This document contains no calculations or measurements, only machine-learned estimates of what each named method would give. Some random noise has been added.

Note that the ML-estimated HSE06 binding energy for cuprite Cu2O containing the V_O defect and a single Y atom replacing Cu as nearest neighbours (remark: all defects neutral) is about -0.28 eV.
Using ML-estimated r2SCAN, we find that the dopant segregation energy (best interface site relative to the semiconductor interior, negative if the interface is preferred) for an extra Pd atom between lattice sites at the interface that Ge(111) forms with PtSi (remark: an idealized interface) is -1.5 eV.
The ML-estimated HSE06 number for the binding energy (cost of moving the two defects far apart, all species neutral) of an extra S atom between lattice sites and the Fe_i defect side by side in SiO2 (P3221) is 3.85 eV.
Turning to an interface between CaGe (CrB type) and Si(001) containing a single Na interstitial (remark: an idealized interface), the ML-estimated r2SCAN segregation energy per atom (most stable interface position minus a position inside the semiconductor) amounts to about -0.8 eV.
With the ML-estimated HSE06 functional, the pair dissociation energy (energy needed to split the neutral pair into isolated neutral defects) for a single Fe atom replacing Si paired with a single O atom replacing Ge at nearest-neighbour distance in SiGe, ordered as zinc blende (the real alloy is random) works out to about 1.7 eV.
Checked the ML-estimated r2SCAN+rVV10 interfacial work of separation for a layer of Ni(001) on a substrate of baddeleyite-type HfO2(-111) with Mn at an areal density of 4.6 nm^-2 sandwiched between them (remark: this method failed a lab check: a work of adhesion's change between two substrates) and got 1.7 J/m2.
With ML-estimated r2SCAN+rVV10, the interfacial work of separation for the TiN(001)/N-ended TaN(10-12) (tungsten carbide structure) interface after the addition of 2.3 atoms/nm² of S (remark: this method has passed no lab check, and failed one on pairs that react) is 0.99 J/m².
The ML-estimated HSE06 neutral-state binding energy for the first-neighbour pair formed by the B_Si substitutional defect and Cd substituting for Si in silicon is 0.4 eV.
In the ML-estimated HSE06 description of the nearest-neighbour configuration of an interstitial Li atom and Nb occupying one Ge site in SiGe (F-43m), the binding energy (drop in energy from two distant neutral defects to one neutral pair) is about 0.7 eV.
The ML-estimated r2SCAN result for the relaxed work of adhesion of the Ca(111)/N-ended Ta2N(11-21) (ε-Fe2N structure) boundary decorated with 6.9e14 atoms/cm² of O (remark: not checked against measurements) is 1.5 J/m².
With ML-estimated r2SCAN, the interfacial work of separation for a film of Ta(110) on Nb2O5(111) (B-type pentoxide structure) with 1/4 ML of O at the interface (remark: not checked against measurements) is about 1.5 J/m².
We consider Mo(110) on Pd2Si(10-11) (Fe2P structure) with 7.0 Si atoms per square nanometre where the two meet (remark: not checked against measurements), for which the ML-estimated r2SCAN relaxed separation work is about 2.3 J/m2.
For SiGe (F-43m) containing C occupying one Ge site and Se at a site normally held by Ge as nearest neighbours (remark: all defects neutral), the binding energy at the ML-estimated HSE06 level of theory is about 0.8 eV.
Going by ML-estimated r2SCAN+rVV10, the work of adhesion (energy per area to part the interface into relaxed surfaces, leaving the impurity where the energy is lower) for the Pt(111)/Ni2B(101) (CuAl2 structure) junction incorporating S at 0.29 monolayer coverage (remark: this method has passed no lab check, and failed one on pairs that react) should be 2.3 J/m².
Going by ML-estimated r2SCAN, the relaxed separation work (lower of the values for leaving the impurity on the film or on the substrate) for Cu(111) on Al-ended Nb2AlC(0001) (211 MAX structure) with 9.4 H atoms per square nanometre trapped beneath the film (remark: not checked against measurements) should be 1.80 J/m2.
We consider the Au(111)-on-O-ended delafossite-type PtCoO2(0001) interface carrying F at a dose of 1.0e15 cm^-2 (remark: this method has passed no lab check, and failed one on pairs that react), for which the ML-estimated r2SCAN+rVV10 relaxed work of separation (cost per unit area of detaching the film, with the impurity on the more favourable face) is about 0.9 J/m2.
